Neural-network predictions.

ML-HSE06 run on Y₂GaSnSe₄ in P3̄m1 finished: predicted least direct gap = 1.18 eV